Predictions of a model fitted to DFT for materials that may not exist.

Compound & Symmetry & System & Functional & Result \\
\hline
AlGa2As2P & R-3, rhombohedral & temp. 300 K & ML-r²SCAN+rVV10 & median lifetime (heat carriers) 101 ps \\
Na2MgGaF7 & Imma, orthorhombic & - & ML-r²SCAN & density 3.45 g/cm³ \\